Machine-learning estimates for real and hypothetical materials (not first-principles results):

Q: What does ML-DFT (r2SCAN) give for a-Ge<sub>28</sub>Sb<sub>9</sub>Se<sub>28</sub>Te<sub>35</sub> (remark: a learned potential made the glass)?
A: The static dielectric constant is 21.

Q: What does ML-DFT (r2SCAN) give for a-B<sub>0.71</sub>Ga<sub>0.29</sub>O<sub>1.5</sub> (remark: a learned potential made the glass)?
A: The static dielectric constant is 5.4.

Q: What does ML-DFT (r2SCAN) give for a-Mg<sub>0.4</sub>W<sub>0.31</sub>In<sub>0.29</sub>O<sub>1.765</sub> (remark: a learned potential made the glass)?
A: The static dielectric constant is 13.

Q: What does ML-DFT (r2SCAN) give for a-Te<sub>0.64</sub>Hf<sub>0.26</sub>Ti<sub>0.1</sub>O<sub>2</sub> (remark: a learned potential made the glass)?
A: The static dielectric constant is 18.

Task: estimate the ML-DFT (r2SCAN) result for a-Ge<sub>40</sub>H<sub>38</sub>Mo<sub>22</sub> (density 2.274 g/cm³) (remark: a learned potential made the glass).
Answer: static dielectric constant 17

Q: What does ML-DFT (r2SCAN) give for a-Sn<sub>0.47</sub>In<sub>0.34</sub>Ga<sub>0.19</sub>O<sub>1.735</sub> (remark: a learned potential made the glass)?
A: The static dielectric constant is 15.

Q: What does ML-DFT (r2SCAN) give for amorphous Si84Bi16 oxynitride with 49% N (remark: a learned potential made the glass)?
A: The static dielectric constant is 9.

Task: estimate the ML-DFT (r2SCAN) result for a-Ga<sub>0.86</sub>Al<sub>0.11</sub>Sn<sub>0.03</sub>O<sub>1.515</sub> (remark: a learned potential made the glass).
Answer: static dielectric constant 11

Task: estimate the ML-DFT (r2SCAN) result for amorphous Si55B33Al12 oxide (remark: a learned potential made the glass).
Answer: static dielectric constant 3.9

Task: estimate the ML-DFT (r2SCAN) result for amorphous In21Si7Se72 (remark: a learned potential made the glass).
Answer: static dielectric constant 14

Q: What does ML-DFT (r2SCAN) give for amorphous Hf50Si41Al9 oxide (remark: a learned potential made the glass)?
A: The static dielectric constant is 10.

Q: What does ML-DFT (r2SCAN) give for amorphous La51Al32Si17 oxide (remark: a learned potential made the glass)?
A: The static dielectric constant is 16.